Machine-learning estimates, not calculations

{"compound": "monoclinic HfO2", "space_group": "P21/c", "system": "Cd on Hf's site next to interstitial N", "method": "ML-estimated HSE06", "binding energy at E_F = mid-gap [eV]": 0.61}